{"compound": "LiSn2F9", "space_group": "P-3c1", "method": "ML-r2SCANh", "static dielectric constant": 5.72}
{"compound": "Bi2NiHfO6", "space_group": "Cc", "method": "ML-HSE06, on the structure from r2SCAN", "electronic permittivity": 5.30}